Estimates, from a fitted model

Table. ML-estimated Debye temperature [K].
GeH3: 220
YNi2Ge2: 350
Y3TaTe5RuAu9: 160
Ca4Ir0.1Pd2.9V16: 340
Mn6Al3Sn2Ir: 370
VCdCoSi: 360
BaMo0.85Se0.15O4: 290
Nb0.8Hf0.2: 230
MnSbS: 270
Si7W3 (space group Cmcm): 620
GaGeTe3: 180
Zn2CO4: 400
CoSnK2: 160
NdCIn2: 250
PrRuB3: 510
ErAg3Ge6SbP9: 320
BaBe2P2: 430
Zr5.95Cr0.595In0.255Te2.2 (space group P-62m, No. 189): 270
Ti0.75Cr0.25B2: 1100
Ba0.92Ni4Sb6.29Sn5.71: 270
Pd0.82Ni0.18CoO2: 490
KTc2Cl9: 170
Ba0.89Rh1.2P12Ir2.8: 420
KOs2Sb2: 190
AsFeNdO7Ti3: 460
LaCu0.4Te1.6S0.4: 220
CeSn12Os4: 250
Sb3W: 260
LuGa5Mo: 330
EuInSn: 190
Mo5P0.69B2.31: 500
Zr3Mo7: 370